Crystal; Symmetry; System; Functional; Remark; Result
amorphous Si87Al13 oxynitride with 50% N; -; -; ML-r2SCAN+rVV10; a learned potential made the glass; Young's modulus 169 GPa
Ga7NbSc18C11; P63/mcm, no. 193; -; ML-r2SCAN, quasi-harmonic to first order; -; mean linear thermal expansion at 300 K by r2SCAN 9 10⁻⁶/K
single-layer ZrS2 on a Ti3C2Cl2 electrode; -; -; ML-r2SCAN+rVV10 with HSE06 band edges; this method failed a lab check; electron barrier 0.3 eV
InP/In0.6875Al0.25Ga0.0625As interface on InP(001); -; -; ML-HSE06 + spin-orbit coupling; this method failed a lab check; electron barrier from the first layer into the second -0.1 eV
amorphous 61.4SrO·20.5Nb2O5·18.1HfO2; -; -; ML-r²SCAN; a learned potential made the glass; static dielectric constant 15
interface between a-Si0.8Ta0.2O1.8N0.2 and 4H-SiC; -; -; ML-r2SCAN with hybrid band edges; "a learned potential made the glass; this method failed a lab check"; electron barrier 1.7 eV
zinc metastannate (ZnSnO3); R3c, no. 161; C atom occupying an O lattice site; ML-r2SCAN with HSE06 band edges; further charges may be stable; transition level above valence band (+1/0) 2.7 eV
a-Hf0.82Y0.11La0.07O1.163N0.498; -; -; ML-r2SCAN with HSE06's shift; "a learned potential made the glass; this method failed a lab check"; predicted Tauc gap 3.6 eV
NbHoGe(116) surface; I41/amd, no. 141; -; ML-r²SCAN; -; work function 3.6 eV
W2NaRb3O8; P-3m1, no. 164; -; ML-r²SCAN; -; static dielectric constant 8
Ag2Li3NaSb2; P-4m2, no. 115; -; ML-r²SCAN; -; electronic permittivity by r2SCAN 14
amorphous 71Ga2O3·29La2O3; -; -; ML-r2SCAN+rVV10; a learned potential made the glass; density 5.5 g/cm³
La2Ca9O12(112) surface; C2/m, no. 12; -; ML-r²SCAN; -; ionization potential 4.1 eV
FrLaZnTe3; Cmcm; (130) surface; ML-r²SCAN; -; surface energy 0.2 J/m2
K0.5Na0.5Ta0.75Sb0.25O3/CaTiO3 interface on YInO3(001); -; -; an ML model of a dielectric-dependent hybrid + spin-orbit coupling; this method failed a lab check; hole barrier from the first layer into the second -0.4 eV
InSe (0001) (P63/mmc)/tetragonal AgInS2 (103), fit 3; -; -; ML-r2SCAN+rVV10 with HSE06 band edges; -; valence offset (film less substrate) 0.4 eV
ZrTh2Li2Se2S5; P21, no. 4; -; ML-r2SCANh; without LO-TO splitting; highest zone-center phonon 379 cm-1
Ba0.5Pb0.5HfO3/LaScO3 interface on PrScO3(001); -; -; an ML model of a dielectric-dependent hybrid + spin-orbit coupling; this method failed a lab check; electron barrier from the first layer into the second 1.6 eV
La4Rh3/AlAs (001) Schottky junction; -; -; ML-r2SCAN with HSE06 band edges; this method failed a lab check; electron barrier 0.4 eV
C16H12N2OS; P-1, no. 2; -; ML-r2SCAN+rVV10; -; electron effective mass 6 m_e
ZrHf2YLi3SrN7; R3m, no. 160; -; ML-r²SCAN; -; bulk modulus 156 GPa
MgTa2Ir3Sb3; Cc; Te on Sb's site; ML-r2SCAN with HSE06 band edges; further charges may be stable; transition level above valence band (+1/0) 1.4 eV
Ti3O3N2; Cmcm, no. 63; Mn atom occupying a Ti lattice site; ML-r2SCAN with HSE06 band edges; further charges may be stable; transition level above valence band (0/-1) 1.8 eV
Lu2Pr2BaO7; Cmc21, no. 36; -; ML-r²SCAN; -; static dielectric constant 23